- VIrBe4 (F-43m, No. 216), (3 1 1) surface plane: ML-r2SCAN vacuum work function 4.46 eV